Surrogate-model predictions

Compound	Functional	Remark	Result
MoN-terminated δ-MoN-structured MoN (112̄0) covered by Sc (0001)	estimated r²SCAN+rVV10	this method has passed no lab check, and failed one on pairs that react	interface separation energy 4.2 J m⁻²
I4/mmm La₂O₂Te (101) with a P6₃/mmc PtSn (101̄0) overlayer	estimated r²SCAN+rVV10	this method failed a lab check: work of separation	work of separation per unit area 0.8 J m⁻²
Cmcm YGe(010) on P-6m2 MoC(10-10)	estimated r²SCAN+rVV10	-	work of separation per unit area 3 J m⁻²
R-3m PtTe(0001) on Fm-3m Al(100)	estimated r²SCAN+rVV10	-	work of separation per unit area 0.8 J m⁻²
P6₃mc GaN (101̄0) with a P3̄m1 PtSe₂ (0001) overlayer	estimated r²SCAN+rVV10	this method failed a lab check: work of separation	work of separation per unit area 0.5 J m⁻²
F4̄3m CdTe (100) with a Pm3̄m Ca₃SnO (100) overlayer	estimated r²SCAN+rVV10	-	work of separation per unit area 0.9 J m⁻²
F4̄3m GaSb (111)B with a P6̄m2 TaN (112̄0) overlayer	estimated r²SCAN+rVV10	this method failed a lab check: work of separation	work of separation per unit area 2.2 J m⁻²
Fm-3m Rh(110) on Pnma Cr3C2(100)	estimated r²SCAN+rVV10	-	work of separation per unit area 5.3 J m⁻²